Machine-learning estimates for possibly hypothetical materials (not calculations):

We ran ML-r²SCAN+U on LuVO<sub>3</sub> perovskite and found that its average electron effective mass is 4.0 m₀.
When LaMgI<sub>5</sub> [I-4m2, tetragonal] is calculated with ML-r²SCAN+rVV10, the average electron effective mass is 4.6 m₀.
When Rb<sub>3</sub>AgSi<sub>4</sub> [Pmmn, orthorhombic] is calculated with ML-r²SCAN, the average electron effective mass is 0.57 m₀.
We ran ML-r²SCAN on KHf<sub>4</sub>(CN<sub>2</sub>)<sub>2</sub>F<sub>13</sub> [P-42<sub>1</sub>m, tetragonal] and found that its average electron effective mass is 6.6 m₀.
When V<sub>3</sub>Fe<sub>8</sub>O<sub>8</sub>F<sub>23</sub> [Pnma, orthorhombic] is calculated with ML-r²SCAN+U+rVV10, the average electron effective mass is 25.2 m₀.
When YAg5S4 [Immm] is calculated with ML-r²SCAN+rVV10, the average electron effective mass is 0.193 m₀.
We ran ML-r²SCAN+rVV10 on Ca<sub>8</sub>H<sub>22</sub>C<sub>23</sub>N<sub>4</sub>O<sub>7</sub> [P-1, triclinic] and found that its average electron effective mass is 4.7 m₀.
We ran ML-r²SCAN+U on CrSbFeO<sub>6</sub> [P4<sub>2</sub>nm, tetragonal] and found that its average electron effective mass is 8.7 m₀.